CaCo2(PO4)2 (P2_1/c)
functional: ML-r²SCAN+U shifted to the HSE06 gap
photon energy at which the direct absorption coefficient reaches 1 μm⁻¹: 5.06 eV

AgCuZnSiTe4 (I-4)
functional: ML-r²SCAN+rVV10 shifted to the HSE06 gap
photon energy at which the direct absorption coefficient reaches 1 μm⁻¹: 1.11 eV

Tl2BiCeSe4 (P2/m)
functional: ML-r²SCAN+rVV10 shifted to the HSE06 gap
photon energy at which the direct absorption coefficient reaches 1 μm⁻¹: 1.81 eV

AuSnPSe3 (P-1)
functional: ML-r²SCAN+rVV10 shifted to the HSE06 gap
photon energy at which the direct absorption coefficient reaches 1 μm⁻¹: 1.48 eV

Er(OH)2Cl (P2_1/m)
functional: ML-r²SCAN+rVV10 shifted to the HSE06 gap
photon energy at which the direct absorption coefficient reaches 1 μm⁻¹: 6.88 eV

KCd(HCl2)Cl4 (P-1)
functional: ML-r²SCAN shifted to the HSE06 gap
photon energy at which the direct absorption coefficient reaches 1 μm⁻¹: 4.99 eV

Y2Fe15Bi3O30 (R3m)
functional: ML-r²SCAN+U shifted to the HSE06 gap
photon energy at which the direct absorption coefficient reaches 1 μm⁻¹: 3.22 eV

Rb2Ag2PuSe4 (C2/m)
functional: ML-r²SCAN+rVV10 shifted to the HSE06 gap
photon energy at which the direct absorption coefficient reaches 1 μm⁻¹: 0.97 eV